# Machine-learning estimates for known or invented materials (not calculations)

| Crystal | Space group | Case | Functional | Remark | Result |
|---|---|---|---|---|---|
| Ag2 Ba1 Sr1 | Amm2, orthorhombic | - | ML-r2SCAN | - | formation enthalpy -0.26 eV atom⁻¹ |
| junction between Zn0.75Hg0.25Te and In0.5Al0.5As0.4375Sb0.5625, strained to InAs (110) | - | - | ML-HSE06+SOC | this method failed a lab check | conduction band lineup (In0.5Al0.5As0.4375Sb0.5625 measured from Hg0.25Zn0.75Te) -0.18 eV |
| amorphous Si66B21Sr13 oxynitride with 41% N | - | - | ML-r2SCAN+rVV10 | a learned potential made the glass | E_form -2.12 eV atom⁻¹ |
| Hf3 N2 Sc1 | P-3m1, trigonal | - | ML-r2SCAN | - | formation enthalpy -1.34 eV atom⁻¹ |
| Ag2 Al4 Hf3 Mn6 | Pca21, orthorhombic | - | ML-r2SCAN | - | formation enthalpy -0.21 eV atom⁻¹ |
| IrSi/c-BN(110) | - | - | ML-r2SCAN | - | interfacial energy γ 3.90 J/m2 |
| Ir (iridium) | P63/mmc, hexagonal | dilute Al solute | ML-r2SCAN | - | dissolution energy from the elemental solute -1.66 eV |
| C10H14N3O8P | P-1, triclinic | (013) surface plane, from the bulk band edges | ML-r2SCAN | - | IP 6.39 eV |
| K1 Rb2 Sb1 Se4 | I-42m, tetragonal | - | ML-r2SCAN+rVV10 | - | effective mass of a hole (m*h) 1.91 m0 |
| Al1 B1 Li2 O2 Se2 | C2, monoclinic | - | ML-r2SCAN | - | ε(0) 7.2 |
| F-43m SiC(110)/Fm-3m BaO(100) heterointerface | - | - | ML-r2SCAN+rVV10 with HSE06 band edges | - | valence band lineup (SiC measured from BaO) 0.23 eV |
| O5 Sc2 Sr2 | Pbcm, orthorhombic | - | ML-r2SCAN | - | rigidity modulus 58 GPa |
| Se2 Si1 Sr4 | C2/m, monoclinic | (10-1) surface plane | ML-RPBE | - | OH adsorption energy (RPBE) -1.53 eV |
| α-manganese(IV) oxide | - | - | ML-r2SCAN+U and HSE06 | - | electronic part of the relative permittivity (εel) 6.05 |
| Ge3 Sc2 | Immm, orthorhombic | - | ML-r2SCAN | - | plasma frequency ωp 4.47 eV |
| NiAl3P4O16 | P-1 | - | ML-r2SCAN+U | - | bulk modulus K 86 GPa |
| GaVAs3 | P21/m | (100) surface | ML-r2SCAN+rVV10 | - | workfunction 4.93 eV |
| amorphous Hf48Si30La22 oxide | - | - | ML-r2SCAN | a learned potential made the glass | static dielectric constant 14.8 |
| Ti2CO2 | Pmmn | - | ML-r2SCAN+rVV10 | - | predicted band-gap energy 0.00 eV |
| Ag2 Co3 Gd27 Li1 | P3m1, trigonal | (11-20) surface plane | ML-r2SCAN | - | workfunction 3.02 eV |
| As7 Ga8 Sb1 | F-43m, cubic | neutral Sb vacancy, Sb-rich conditions | ML-r2SCAN | - | E_form 2.95 eV |
| Al1 Ga1 Ni2 S5 | R3m, rhombohedral | - | ML-r2SCAN | - | conduction-band effective mass 1.15 m0 |
| Sr2MnCu3As4 | P-4m2 | - | ML-PBEsol | - | bulk modulus K 79 GPa |
| crystalline HfAlC2–HfO2 interface, interfacial oxygen 2 nm⁻² | - | - | ML-r2SCAN | a learned potential made the glass | work of adhesion Wad for rigid separation 3.67 J/m2 |